Machine-learning estimates, not calculations

A nearest-neighbor pair of boron in place of one silicon atom and arsenic at an oxygen site in hafnon, HfSiO4 was studied in ML-estimated HSE06 (remark: shallow levels aren't counted), where its +2/+1 level relative to the VBM equals 2.64 eV.
The Al_Ge-O_i pair in SiGe, ordered as zinc blende (the real alloy is random) was studied in ML-estimated HSE06, where its neutral binding energy equals 0.54 eV.
Al on W's site next to a vacancy of W in tungstenite (WS2) (P63/mmc) was studied in ML-predicted HSE06, where its binding energy of the complex formed via Al_W(-1) + v_W(-1) → Al_W–v_W(-2) equals 0.73 eV.
Ta interstitial, q = +1 in crystalline InGaZnO4, with Ga and Zn ordered in rows was studied in ML-r2SCAN, where its migration barrier equals 1.05 eV.
Within ML-estimated HSE06, a vacant O site immediately neighbouring P occupying one O site in wurtzite ZnO (P63mc) is found to have an association energy for P_O(-1) + v_O(+2) → P_O–v_O(+1) of 1.29 eV.
Within ML-HSE06, substitutional Cl on the O sublattice next to substitutional Cu on the Ga sublattice in β-Ga2O3 (remark: shallow levels aren't counted) is found to have a +1/0 charge-state transition energy above the VBM of 1.25 eV.
Within estimated r2SCAN, Cl migration by the interstitial mechanism in ZrSiO4 (I41/amd) (zircon-type, charge +3) is found to have a migration energy of 1.13 eV.
Within ML-HSE06, the nearest-neighbour configuration of an extra F atom between lattice sites and the Ti_Hf substitutional defect in Hf0.5Zr0.5O2 in hafnia's polar orthorhombic form, with Hf and Zr in alternate (001) planes is found to have an association energy for Ti_Hf(0) + F_i(-1) → Ti_Hf–F_i(-1) of 0.22 eV.
A single F interstitial adjacent to S on the Si sublattice in diamond cubic Si was studied in ML-estimated HSE06, where its charge-neutral pair binding energy equals 1.86 eV.
Within surrogate HSE06, a complex of the F_N substitutional defect and interstitial H at nearest-neighbour separation in cubic BN is found to have a binding energy (positive if they attract) (F_N(0) + H_i(0) → F_N–H_i(0)) of 3.01 eV.
The Bi_C-C_i complex in diamond was studied in ML-estimated HSE06 (remark: shallow levels aren't counted), where its -1/-2 level relative to the VBM equals 5.19 eV.
Within ML-predicted HSE06, Lu at a site normally held by Al and substitutional Be on the Al site side by side in theta-Al2O3 is found to have a binding energy with pair and constituents neutral of 0.35 eV.
Within surrogate r2SCAN, As migration by the interstitial mechanism in BeO (P63mc) (wurtzite, charge +3) is found to have an energy barrier for diffusion (excluding formation) of 2.1 eV.
Within ML-estimated r2SCAN, Ni on interstitial sites, q = +3 in ZrO2 (P21/c) (monoclinic) is found to have a migration barrier of 3.21 eV.
Migration of interstitial Hf in GaAs (F-43m) (zinc-blende, charge +1) was studied in ML-predicted r2SCAN, where its migration barrier equals 1.95 eV.
One Ga atom in place of a host Mg atom next to Te on the O sublattice in MgO (Fm-3m) was studied in estimated HSE06 (remark: shallow levels aren't counted), where its transition level above valence band (+5/+3) equals 0.11 eV.
Within ML-predicted HSE06, the P_In-Cr_i complex in zinc-blende InP is found to have a neutral complex dissociation energy of 1.21 eV.
Within ML-HSE06, the nearest-neighbour pair of a single Li atom replacing Ga and the Lu-on-Ga substitution in wurtzite GaN is found to have a reaction energy gain for Li_Ga(-1) + Lu_Ga(0) → Li_Ga–Lu_Ga(-1) of 0.23 eV.
Within estimated HSE06, a nearest-neighbor pair of an O interstitial and La at an Al site in wurtzite AlN is found to have an energy gain upon La_Al(+1) + O_i(+1) → La_Al–O_i(+2) of 0.62 eV.
Within surrogate r2SCAN, Ar_int with charge -2 in bixbyite Y2O3 is found to have a hopping barrier for long-range diffusion of 1.56 eV.
Within surrogate HSE06, As on Hf's site next to interstitial O in monoclinic HfO2 (remark: shallow levels aren't counted) is found to have a ε(-1/-3) referenced to the valence band edge of 3.66 eV.
Within ML-estimated HSE06, substitutional Ag on the Sn site and Mg at a site normally held by Sn on neighbouring sites in tetragonal SnO (remark: shallow levels aren't counted) is found to have a transition level above valence band (+1/0) of 0.08 eV.
A nearest-neighbor pair of Mg substituting for Ti and substitutional Br on the O sublattice in rutile TiO2 (P42/mnm) was studied in ML-estimated HSE06 (remark: shallow levels aren't counted), where its +1/-1 thermodynamic level (from VBM) equals 0.63 eV.
Within ML-predicted HSE06, Sn on interstitial sites with charge +4 in Cu2O (cuprite) is found to have a kinetic barrier to long-range diffusion of 1.27 eV.
Substitutional Hf on the Cd sublattice diffusing with a Cd vacancy, q = -2 in zinc-blende CdTe was studied in ML-predicted HSE06, where its migration energy equals 1.45 eV.
Pt on C's site next to interstitial H in 4H-SiC was studied in ML-HSE06 (remark: shallow levels aren't counted), where its +1/0 thermodynamic level below the CBM equals 1.6 eV.
Within surrogate HSE06, the first-neighbour pair formed by substitutional Cu on the Al site and one Sn atom in place of a host Al atom in zinc-blende AlAs (F-43m) (remark: shallow levels aren't counted) is found to have a distance of the +1/0 level below the conduction band of 1.98 eV.
Y on the Si sublattice in the first coordination shell of B occupying one Si site in β-Si3N4 was studied in ML-estimated HSE06, where its binding energy (positive if they attract) (B_Si(0) + Y_Si(0) → B_Si–Y_Si(0)) equals 1.32 eV.
Within ML-HSE06, migration of interstitial tungsten in Sc2O3 (Ia-3) (bixbyite, charge +2) is found to have a migration barrier of 2.5 eV.
Diffusing As interstitials carrying total charge +1 in GeO2 (rutile) was studied in estimated r2SCAN, where its migration enthalpy equals 0.61 eV.
Within ML-HSE06, the Ti_Ga-V_Ga pair carrying total charge +1 in GaSb (zinc-blende) is found to have a migration enthalpy of 1.82 eV.
Within ML-HSE06, a Ta_Ga substitution beside substitutional tantalum on the gallium sublattice in zinc-blende GaP (F-43m) is found to have an energy lowering upon pairing, Ta_Ga(+2) + Ta_Ga(+2) → Ta_Ga–Ta_Ga(+4) of -1.42 eV.